- MgAl<sub>2</sub>C<sub>2</sub> [P-3m1], (0001) face: an ML model of the study of adsorption in HSE06+D4 (starting from r2SCAN's structures) E<sub>ads</sub>(F) from HSE06+D4 -0.73 eV
- Y<sub>2</sub>MgIn [P4/mmm], (100) face: an ML model of the study of adsorption in HSE06 (starting from r2SCAN's structures) HSE06 adsorption energy of CO -2.63 eV